Task: estimate the ML-r2SCAN+rVV10 result for amorphous Ge$_{58}$Te$_{26}$Se$_{16}$ (remark: a learned potential made the glass).
Answer: Young's modulus 37 GPa

Task: estimate the ML-DFT (r2SCAN) result for amorphous Lu$_{72}$Zr$_{16}$Fe$_{12}$ (remark: a learned potential made the glass; the modulus is about 15% above a fully relaxed glass's).
Answer: Young's modulus 53 GPa

Q: What does ML-r2SCAN+rVV10 give for amorphous Ag35Ba8Se57 (remark: a learned potential made the glass)?
A: The Young's modulus is 33 GPa.

Task: estimate the ML-r2SCAN+rVV10 result for amorphous 88.3SnO$_{2}$-6.1Bi$_{2}$O$_{3}$-5.6Ga$_{2}$O$_{3}$ (mol%) (remark: a learned potential made the glass).
Answer: Young's modulus 117 GPa